Surrogate-model predictions (not simulated directly).

## Li6Mn2Co4N9 in C2/m
ML-hybrid DFT (HSE06) results
predicted band gap: 0.09 eV